Machine-learning estimates, not calculations

| Compound | Theory | Interfacial work of separation [J/m2] |
|---|---|---|
| hexagonal Pd$_{2}$Ge(10$\bar{1}$0) grown on NaCl-type PaN(100) | ML-estimated r²SCAN+rVV10 | 3.14 |
| monoclinic HfTe$_{3}$(001) grown on cubic V$_{3}$Ge(110) | ML-estimated r²SCAN+rVV10 | 2.49 |